Estimates, from a fitted model

Nominal ML-estimated average volume per atom of NaC6O6N2H3: 10.82 Å³
Ca0.08Cd1.92AsO4F is characterized by an ML-estimated atomic volume of 13.33 Å³/atom.